## Cr3ZrAu3 (P6/mmm)
ML-DFT (r2SCAN) results
magnetic moment per atom: 0.001 μB per atom

## MgCd3O4 (P-43m), at 300 K
ML-r2SCAN+rVV10 results
median relaxation time τ of the heat carriers: 21.9 ps